Mg1 Mn1 N2 Sr1 (C2/m, #12), at T = 300 K by ML-DFT-r2SCAN => isotopically pure lattice thermal conductivity 6.9 W/(m K)
BeGa4P4Se (Pmmn), temperature: 300 by ML-DFT-r2SCAN => mean lattice thermal conductivity with one isotope of each element at 300 K by the Boltzmann equation in r2SCAN 31.6 W/(m K)
Ga2S3 (R-3c) by ML-DFT-r2SCAN => mean lattice thermal conductivity with one isotope of each element at 300 K by the Boltzmann equation in r2SCAN 3.02 W/(m K)
Se1 Te2 Zn3 (Cmc21, #36), temperature: 300 by ML-r²SCAN+rVV10 => mean lattice thermal conductivity with one isotope of each element at 300 K by the Boltzmann equation in r2SCAN 11.5 W/(m K)
Mg2Zr(CN2)N2 (P-3m1), temperature: 300 by ML-DFT-r2SCAN => mean lattice thermal conductivity with one isotope of each element at 300 K by the Boltzmann equation in r2SCAN 10.6 W/(m K)
Be1 Cd1 S2 (P-4m2, #115) by ML-DFT-r2SCAN => mean lattice thermal conductivity with one isotope of each element at 300 K by the Boltzmann equation in r2SCAN 13.8 W/(m K)
As1 In3 P2 (Cc, #9) by ML-r²SCAN+rVV10 => mean lattice thermal conductivity with one isotope of each element at 300 K by the Boltzmann equation in r2SCAN 33 W/(m K)
Cu1 La3 S5 (P63cm, #185) by ML-DFT-r2SCAN => mean lattice thermal conductivity with one isotope of each element at 300 K by the Boltzmann equation in r2SCAN 1.28 W/(m K)
Ca3LaAs3 (P213), temperature: 300 by ML-r²SCAN+rVV10 => mean lattice thermal conductivity with one isotope of each element at 300 K by the Boltzmann equation in r2SCAN 1.87 W/(m K)
Ba1 Li1 S1 Sc1 Te2 (Cmcm, #63), at T = 300 K by ML-r²SCAN+rVV10 => isotopically pure lattice thermal conductivity 2.69 W/(m K)
Al3 Mg3 N5 (P-1, #2), at T = 300 K by ML-DFT-r2SCAN => isotopically pure lattice thermal conductivity 10.6 W/(m K)
O4 Si3 (Pbam, #55), at T = 300 K by ML-DFT-r2SCAN => isotopically pure lattice thermal conductivity 27.9 W/(m K)
barium metatantalate (Pbam, #55), temperature: 300 by ML-DFT-r2SCAN => mean lattice thermal conductivity with one isotope of each element at 300 K by the Boltzmann equation in r2SCAN 4.6 W/(m K)
Ga1 Ge1 S3 (R-3, #148), temperature: 300 by ML-r²SCAN+rVV10 => mean lattice thermal conductivity with one isotope of each element at 300 K by the Boltzmann equation in r2SCAN 4.0 W/(m K)
Cr2GeO5 (I41/amd), at 300 K by ML-r²SCAN+U => isotopically pure lattice thermal conductivity 25.3 W/(m K)
silver plumbite (C2/c, #15), at T = 300 K by ML-DFT-r2SCAN => isotopically pure lattice thermal conductivity 2.41 W/(m K)
ordered Mg0.5Zn0.5Se (I-42d, #122) by ML-r²SCAN+rVV10 => mean lattice thermal conductivity with one isotope of each element at 300 K by the Boltzmann equation in r2SCAN 13.5 W/(m K)
spinel zinc aluminum selenide, at T = 300 K by ML-DFT-r2SCAN => isotopically pure lattice thermal conductivity 8.2 W/(m K)
B3 F3 O3 (R-3c, #167), at T = 300 K by ML-DFT-r2SCAN => isotopically pure lattice thermal conductivity 3.7 W/(m K)
Al1 H1 O2 (R-3m, #166), at T = 300 K by ML-DFT-r2SCAN => isotopically pure lattice thermal conductivity 46 W/(m K)
Ag1 Al2 Cs1 Se4 (C2/c, #15), temperature: 300 by ML-r²SCAN+rVV10 => mean lattice thermal conductivity with one isotope of each element at 300 K by the Boltzmann equation in r2SCAN 0.44 W/(m K)
Ca7 Cd14 Hg3 S24 (P-1, #2), at T = 300 K by ML-r²SCAN+rVV10 => isotopically pure lattice thermal conductivity 0.90 W/(m K)
Al1 La1 Te3 (Cmcm, #63), at T = 300 K by ML-r²SCAN+rVV10 => isotopically pure lattice thermal conductivity 1.35 W/(m K)
Cd2Si2As3P (C2) by ML-DFT-r2SCAN => mean lattice thermal conductivity with one isotope of each element at 300 K by the Boltzmann equation in r2SCAN 8.4 W/(m K)
Cl1 Mo1 S1 (F-43m, #216), temperature: 300 by ML-DFT-r2SCAN => mean lattice thermal conductivity with one isotope of each element at 300 K by the Boltzmann equation in r2SCAN 7.5 W/(m K)
As25 Ba24 Cl5 Mg16 (Ibam, #72) by ML-DFT-r2SCAN => mean lattice thermal conductivity with one isotope of each element at 300 K by the Boltzmann equation in r2SCAN 1.02 W/(m K)
I2 Mg1 S2 Tl2 (R-3m, #166), temperature: 300 by ML-r²SCAN+rVV10 => mean lattice thermal conductivity with one isotope of each element at 300 K by the Boltzmann equation in r2SCAN 1.09 W/(m K)
Br3 Ge2 H3 Rb2 (P21/m, #11), at T = 300 K by ML-r²SCAN+rVV10 => isotopically pure lattice thermal conductivity 0.51 W/(m K)
K2CaGe2O6 (C2221), at 300 K by ML-DFT-r2SCAN => isotopically pure lattice thermal conductivity 1.28 W/(m K)
Li2 Na1 P2 Y1 (P-3m1, #164), at T = 300 K by ML-DFT-r2SCAN => isotopically pure lattice thermal conductivity 3.9 W/(m K)
Ga2 P2 Se3 Te1 (C2, #5) by ML-r²SCAN+rVV10 => mean lattice thermal conductivity with one isotope of each element at 300 K by the Boltzmann equation in r2SCAN 5.4 W/(m K)
In4 O2 Pd1 Se6 Tl2 (Cm, #8) by ML-r²SCAN+rVV10 => mean lattice thermal conductivity with one isotope of each element at 300 K by the Boltzmann equation in r2SCAN 0.62 W/(m K)